Crystal & Symmetry & Case & Theory & Ionization potential [eV] \\
\hline
(102)-oriented Cu2InBS4 surface & I-42m & - & ML-r²SCAN & 5.27 \\
(010)-oriented La3Y2Ta3Al2Ga2O21 surface & Pc & - & ML-r²SCAN & 6.39 \\
potassium gallium telluride K2Ga2Te3 & R32 & (10-10) surface & ML-r2SCAN+rVV10 & 4.09 \\
(10-11)-oriented K2TeF6 surface & P31c & - & ML-r²SCAN & 6.75 \\
K5AtCl4 & R-3m & (0001) surface & ML-r2SCAN+rVV10 & 5.14 \\
Rb3TaS4 & Pnma & (301) surface & ML-r2SCAN+rVV10 & 4.50 \\
(010)-oriented ordered Cd0.5Zn0.5Te surface & Pna2_1 & - & ML-r2SCAN+rVV10 & 5.50 \\
silver calcium aluminum sulfide AgCa2AlS4 & I-42m & (102) surface & ML-r²SCAN & 5.09 \\
GaN (gallium nitride) & Fm-3c & (100) surface & ML-r²SCAN & 5.06 \\
BiZnO3 & R3 & (01-12) surface & ML-r2SCAN+rVV10 & 5.50 \\
francium calcium chloride Fr2CaCl4 & Pbam & (110) surface & ML-r2SCAN+rVV10 & 5.87 \\
Ra2NiNpO6 & Fm-3m & (111) surface & ML-r2SCAN+U+rVV10 & 4.28 \\